Estimated by a model fitted to DFT

Task: estimate the ML-predicted r2SCAN+rVV10 result for P21/m TaSe3(10-2) on C2/m Nb6C5(110).
Answer: work of interfacial separation 2 J/m2